ML-r2SCAN gives amorphous Co63Fe16Ta21 (remark: a learned potential made the glass; the modulus is about 15% above a fully relaxed glass's) an E-modulus of 169 GPa.
ML-r2SCAN+rVV10 gives amorphous Ta41Ti38Ge21 oxide (remark: a learned potential made the glass) an E-modulus of 89 GPa.
ML-r2SCAN+rVV10 gives amorphous Al–B–O–N (32.7 at.% Al, 9.2 at.% B, 48.8 at.% O and 9.3 at.% N) (remark: a learned potential made the glass) an E-modulus of 151 GPa.
ML-r2SCAN+rVV10 predicts that amorphous Zr–Hf–O–N (26.9 at.% Zr, 10.5 at.% Hf, 38.2 at.% O and 24.4 at.% N) (remark: a learned potential made the glass) has an E-modulus of 153 GPa.
ML-r2SCAN+rVV10 gives amorphous SbTeSe (atomic ratio Sb:Te:Se = 32:45:23) (remark: a learned potential made the glass) an E-modulus of 20.5 GPa.
ML-r2SCAN+rVV10 gives amorphous Ge72H28 at 2.263 g/cm³ (remark: a learned potential made the glass) an E-modulus of 90 GPa.
ML-r2SCAN+rVV10 gives amorphous As32Ag21Se21Zr26 (remark: a learned potential made the glass) an E-modulus of 56 GPa.
ML-r2SCAN+rVV10 gives amorphous B54Ge36Si10 oxide (remark: a learned potential made the glass) an E-modulus of 34.2 GPa.
ML-r2SCAN+rVV10 predicts that amorphous Ni74Zr14Hf12 oxide (remark: a learned potential made the glass) has an E-modulus of 119 GPa.
ML-r2SCAN+rVV10 predicts that amorphous Hf6Te94 (remark: a learned potential made the glass) has an E-modulus of 19.9 GPa.
ML-r2SCAN gives amorphous CoWB (atomic ratio Co:W:B = 55:5:40) (remark: a learned potential made the glass; the modulus is about 15% above a fully relaxed glass's) an E-modulus of 230 GPa.
ML-r2SCAN+rVV10 gives amorphous Sn14.1Al13In10O62.8 (remark: a learned potential made the glass) an E-modulus of 132 GPa.
ML-r2SCAN+rVV10 predicts that amorphous InAsSe (atomic ratio In:As:Se = 22:40:38) (remark: a learned potential made the glass) has an E-modulus of 29.5 GPa.
ML-r2SCAN+rVV10 predicts that amorphous GaGeS (atomic ratio Ga:Ge:S = 7:2:91) (remark: a learned potential made the glass) has an E-modulus of 12.1 GPa.
ML-r2SCAN+rVV10 gives amorphous GeSiSe (atomic ratio Ge:Si:Se = 32:26:42) (remark: a learned potential made the glass) an E-modulus of 39.7 GPa.
ML-r2SCAN predicts that amorphous CoFeB (atomic ratio Co:Fe:B = 71:4:25) (remark: a learned potential made the glass; the modulus is about 15% above a fully relaxed glass's) has an E-modulus of 191 GPa.
ML-r2SCAN+rVV10 predicts that amorphous Ta22.8Lu8O69.1 (remark: a learned potential made the glass) has an E-modulus of 95 GPa.
ML-r2SCAN+rVV10 gives amorphous W17.6Zr9.9O72.5 (remark: a learned potential made the glass) an E-modulus of 50.9 GPa.
ML-r2SCAN+rVV10 predicts that amorphous Fe54Ni46 oxide (remark: a learned potential made the glass) has an E-modulus of 106 GPa.
ML-r2SCAN+rVV10 predicts that amorphous YSiNH (atomic ratio Y:Si:N:H = 29:26:13:32, density 2.417 g/cm³) (remark: a learned potential made the glass) has an E-modulus of 106 GPa.
ML-r2SCAN+rVV10 predicts that amorphous Si24.1Ga9.9Zn1.4O64.5 (remark: a learned potential made the glass) has an E-modulus of 64 GPa.
ML-r2SCAN predicts that amorphous Co69Nb20B11 (remark: a learned potential made the glass; the modulus is about 15% above a fully relaxed glass's) has an E-modulus of 167 GPa.
ML-r2SCAN+rVV10 predicts that amorphous GeAsTeS (atomic ratio Ge:As:Te:S = 35:21:32:12) (remark: a learned potential made the glass) has an E-modulus of 27.7 GPa.
ML-r2SCAN+rVV10 gives amorphous Ta63Ga23Ni14 oxide (remark: a learned potential made the glass) an E-modulus of 92 GPa.
ML-r2SCAN+rVV10 gives amorphous NbSnTe (atomic ratio Nb:Sn:Te = 21:12:67) (remark: a learned potential made the glass) an E-modulus of 27.2 GPa.
ML-r2SCAN+rVV10 predicts that amorphous Si23.5B6.1Al4.3Li2.2O63.8 (remark: a learned potential made the glass) has an E-modulus of 61 GPa.
ML-r2SCAN+rVV10 gives amorphous Si64Ca36 oxynitride with 19% N (remark: a learned potential made the glass) an E-modulus of 87 GPa.
ML-r2SCAN+rVV10 predicts that amorphous Zn41.5Al3.4In3.4O51.7 (remark: a learned potential made the glass) has an E-modulus of 92 GPa.
ML-r2SCAN+rVV10 predicts that amorphous Ta36H26N38 at 2.489 g/cm³ (remark: a learned potential made the glass) has an E-modulus of 227 GPa.
ML-r2SCAN+rVV10 gives amorphous Sn21.6Ga8.2Zn7.4O62.8 (remark: a learned potential made the glass) an E-modulus of 124 GPa.
ML-r2SCAN+rVV10 gives amorphous Ti–Al–Si–O–N (18.7 at.% Ti, 10.3 at.% Al, 9.2 at.% Si, 42.6 at.% O and 19.1 at.% N) (remark: a learned potential made the glass) an E-modulus of 148 GPa.
ML-r2SCAN+rVV10 predicts that amorphous SiC1.703 (density 2.298 g/cm³) (remark: a learned potential made the glass) has an E-modulus of 186 GPa.